{"formula": "HfNiMg", "sg": "P-62m", "case": "Mg migration by the interstitial mechanism, path: the easiest", "xc": "ML-r2SCAN on a learned potential's paths", "migration barrier [eV]": 0.15}
{"formula": "Y2Mg2O5", "sg": "Pnnm", "case": "(001) surface", "xc": "ML-DFT (r2SCAN)", "ionization energy [eV]": 5.49}
{"formula": "a-B19Ti9.3Si4.5Al4.5O62.8", "xc": "ML-r2SCAN+rVV10", "remark": "a learned potential made the glass", "energy of formation [eV atom⁻¹]": -2.84}
{"formula": "Cd3TeI4", "sg": "I-4m2", "xc": "ML-r2SCAN+rVV10", "shear modulus [GPa]": 6.8}
{"formula": "InAs/AlSb0.375As0.625 heterostructure, pseudomorphic on InP(110)", "xc": "ML-HSE06 with spin–orbit coupling", "remark": "this method failed a lab check", "conduction band offset ΔEc (positive if lower in InAs) [eV]": 0.97}
{"formula": "amorphous Zn1O0.86N0.1 on 4H-SiC", "xc": "ML-r2SCAN with hybrid band edges", "remark": "a learned potential made the glass; this method failed a lab check", "conduction-edge offset (Zn1O0.86N0.1 relative to 4H-SiC) [eV]": -1.85}
{"formula": "Ag4Se3", "sg": "P1, #1", "xc": "ML-optB86b-vdW", "ΔHf [eV atom⁻¹]": -0.03}
{"formula": "Rh8Ru2AlMn2Sc6", "sg": "C2/m, #12", "xc": "ML-DFT (r2SCAN)", "bulk modulus K [GPa]": 167}
{"formula": "TlHf21GeC14Si13", "sg": "R3, #146", "xc": "ML-DFT (r2SCAN)", "predicted band gap [eV]": 0.00}
{"formula": "amorphous NbPbP alloy (atomic ratio Nb:Pb:P = 72:15:13)", "xc": "ML-DFT (r2SCAN)", "remark": "a learned potential made the glass", "energy of formation [eV atom⁻¹]": -0.13}
{"formula": "Pd4Mg9Sc11", "sg": "Cmmm, #65", "xc": "ML-DFT (r2SCAN)", "predicted band gap [eV]": 0.00}
{"formula": "CaAl4O7(100) (C2/c) with a ThIr5(0001) (P6/mmm) overlayer", "xc": "ML-r2SCAN+rVV10 with HSE06 band edges", "remark": "this method failed a lab check", "n-type Schottky barrier [eV]": 1.82}
{"formula": "PtNd2O4", "sg": "Cmce, #64", "xc": "ML-DFT (r2SCAN)", "ΔHf [eV atom⁻¹]": -2.75}
{"formula": "RhVP2O8F2", "sg": "P-1, #2", "xc": "ML-r2SCAN+U", "ΔHf [eV atom⁻¹]": -2.21}
{"formula": "RaPuS3", "sg": "Pnma", "case": "(100) surface, from the bulk band edges", "xc": "ML-DFT (r2SCAN)", "ionization energy [eV]": 5.60}
{"formula": "CdHF13As2", "sg": "P21/c, #14", "case": "Li_{Cd} defect", "xc": "ML-r2SCAN with HSE06 band edges", "remark": "further charges may be stable", "(0/-) thermodynamic transition level above the valence band edge [eV]": 2.70}
{"formula": "ruthenium containing dissolved zirconium at 400 kelvin", "xc": "ML-DFT (r2SCAN)", "grain boundary segregation free energy [eV]": -0.68}
{"formula": "amorphous Si50Na30Y20 oxide", "xc": "ML-r2SCAN+rVV10", "remark": "a learned potential made the glass", "energy of formation [eV atom⁻¹]": -3.04}
{"formula": "a-ZrO2 covered by largely disordered HfPt, interfacial oxygen 4.5 nm⁻²", "xc": "ML-DFT (r2SCAN)", "remark": "a learned potential made the glass; this method failed a lab check", "effective work function (EWF) [eV]": 3.66}
{"formula": "Pd10Zn8MgGd3", "sg": "P6/mmm, #191", "xc": "ML-DFT (r2SCAN)", "ħω_p [eV]": 4.08}
{"formula": "GaBa3O4F", "sg": "I4/mcm, #140", "xc": "ML-DFT (r2SCAN)", "ΔHf [eV atom⁻¹]": -2.96}
{"formula": "NiSi(111) (Pnma) covered by Ge(110) (Fd-3m)", "xc": "ML-r2SCAN+rVV10", "remark": "this method failed a lab check", "work of separation W_sep [J m-2]": 2.44}
{"formula": "Pd(111)/Ta-terminated tungsten carbide-structured TaN(0001)", "xc": "ML-r2SCAN+rVV10", "remark": "this method failed a lab check", "work of separation W_sep [J m-2]": 5.81}
{"formula": "CrHgO4(0 0 1) surface", "sg": "Pnma, #62", "xc": "ML-DFT (r2SCAN)", "surface energy γ [J m-2]": 0.26}
{"formula": "Ti3InN5", "sg": "P4/nmm, #129", "xc": "ML-DFT (r2SCAN)", "ΔHf [eV atom⁻¹]": -1.20}
{"formula": "CsPbBiCl6", "sg": "P312", "xc": "ML-r2SCAN+rVV10", "mh* [m_e]": 14.1}
{"formula": "C2RuBr6", "sg": "Pnn2", "xc": "ML-r2SCAN+rVV10", "predicted band gap [eV]": 1.89}
{"formula": "Sc2GeB3", "sg": "Cmcm, #63", "xc": "ML-DFT (r2SCAN)", "predicted band gap [eV]": 0.00}
{"formula": "Ga2Co3Y(1 0 0) surface", "sg": "Cmmm, #65", "xc": "ML-DFT (r2SCAN)", "work function φ [eV]": 4.14}
{"formula": "a-Te19.6Ta14.2O49N17.2", "xc": "an ML model of a learned potential", "ρ [g/cm³]": 5.67}
{"formula": "Ga0.3125In0.6875P/Hg0.5Cd0.5S0.625Se0.375 heterostructure, pseudomorphic on InP(001)", "xc": "ML-HSE06 with spin–orbit coupling", "remark": "this method failed a lab check", "valence band offset ΔEv (positive if lower in Hg0.5Cd0.5S0.625Se0.375) [eV]": 0.29}
{"formula": "SnAlPt2", "sg": "P4mm, #99", "xc": "ML-DFT (r2SCAN)", "ħω_p [eV]": 6.02}